Values estimated by a neural network for possibly hypothetical materials

Ca3Ni2Cu7 [R-3m] | ML-DFT-r2SCAN | predicted band gap with SOC: 0.00 eV